Machine-learning estimates, not calculations

| Formula | Case | Functional | Result |
|---|---|---|---|
| m-HfO$_2$ | Ba dopant on a Hf site adjacent to a La dopant on a Hf site | ML-HSE06 | pairing energy (isolated defects minus complex) for Fermi level at the host's own trapped hole's level 0.12 eV |
| zinc-blende SiC | As dopant on a Si site adjacent to a Ga dopant on a C site | estimated HSE06 | pairing energy (isolated defects minus complex) for neutral pair from neutral constituents 2.19 eV |